A fitted model's guesses:

compound & space group & system & theory & remark & (0/-) acceptor level below the conduction band [eV] \\
\hline
silicon arsenide & C2/m & As-site O (O$_{As}$) & ML-r²SCAN+rVV10 with HSE06 band edges & further charges may be stable & 0.78 \\
GaAlSb2 & I-42d & Mg on Ga's site & ML-DD-RSH-CAM & further charges may be stable & 1.45 \\
ZnGa$_{4}$Sb$_{4}$Se & R3m & vacant Zn site (Va$_{Zn}$) & ML-HSE06 & further charges may be stable & 0.90 \\
LaBiCu2O2Se2 & P4mm & C on O's site & ML-r²SCAN with HSE06 band edges & further charges may be stable & 0.58 \\
calcium cadmium telluride CaCdTe$_{2}$ & R3m & antisite Cd on the Te sublattice (Cd$_{Te}$) & ML-DD-RSH-CAM & further charges may be stable & 0.43 \\
MnFePSe$_{2}$ & Cmmm & antisite Mn on the Se sublattice (Mn$_{Se}$) & ML-r²SCAN with HSE06 band edges & further charges may be stable & 0.39 \\
yttrium oxyfluoride & R$\bar{3}$m & Y-site Mg (Mg$_{Y}$) & ML-DD-RSH-CAM & further charges may be stable & 5.80 \\
Ba3HfF10 & Cmcm & interstitial F & ML-r²SCAN with HSE06 band edges & further charges may be stable & 6.53 \\
silver sulfite & P2$_{1}$/c & O-site N (N$_{O}$) & ML-r²SCAN with HSE06 band edges & further charges may be stable & 2.55 \\
barium zinc pyrophosphate & P$\bar{1}$ & vacant O site (Va$_{O}$) & ML-DD-RSH-CAM & further charges may be stable & 1.10 \\
scandium aluminum antimonide ScAl$_{2}$Sb$_{3}$ & Cc & Sb-site N (N$_{Sb}$) & ML-HSE06 & further charges may be stable & 0.28 \\
cadmium sulfide & F$\bar{4}$3m & Cd-site Li (Li$_{Cd}$) & ML-r²SCAN with HSE06 band edges & further charges may be stable & 1.86 \\
magnesium zinc sulfide MgZn$_{3}$S$_{4}$ & P$\bar{4}$3m & antisite Zn on the Mg sublattice (Zn$_{Mg}$) & ML-r²SCAN+rVV10 with HSE06 band edges & further charges may be stable & 0.01 \\
yttrium silver sulfide YAgS$_{2}$ & P$\bar{4}$2$_{1}$m & vacant Ag site (Va$_{Ag}$) & ML-r²SCAN+rVV10 with HSE06 band edges & further charges may be stable & 2.19 \\
Ga$_{4}$As$_{3}$P & Pmm2 & Ga-site Mg (Mg$_{Ga}$) & ML-HSE06 & further charges may be stable & 1.57 \\
rubidium selenide Rb$_{2}$Se$_{2}$ & P$\bar{6}$2m & Se-site As (As$_{Se}$) & ML-HSE06 & further charges may be stable & 0.13 \\
SrZnAsF & P4/nmm & Mn on Sr's site & ML-r²SCAN with HSE06 band edges & further charges may be stable & 0.22 \\
sodium thallium copper oxide Na$_{3}$Tl$_{4}$Cu$_{9}$O$_{8}$ & P2$_{1}$/m & O-site N (N$_{O}$) & ML-HSE06 & further charges may be stable & 1.28 \\
bismuth titanium selenide Bi$_{12}$TiSe$_{20}$ & I23 & native Se interstitial (Se$_{i}$) & ML-HSE06 & further charges may be stable & 0.36 \\
Ag$_{2}$CdSiTeSe$_{3}$ & Cm & Te-site Br (Br$_{Te}$) & ML-r²SCAN+rVV10 with HSE06 band edges & further charges may be stable & 0.01 \\
strontium indium oxide Sr$_{2}$In$_{2}$O$_{5}$ & Ima2 & O-site Bi (Bi$_{O}$) & ML-HSE06 & further charges may be stable & 0.42 \\
SbVO$_{5}$ & P2$_{1}$/c & antisite vanadium on the Sb sublattice & ML-HSE06 & further charges may be stable & 1.16 \\
stannite-type CuZn$_{2}$GaS$_{4}$ & - & Ga-site Co (Co$_{Ga}$) & ML-r²SCAN with HSE06 band edges & further charges may be stable & 2.01 \\
Au$_{2}$Al$_{2}$TeSe$_{3}$ & C2 & Al-site Ti (Ti$_{Al}$) & ML-DD-RSH-CAM & further charges may be stable & 0.39 \\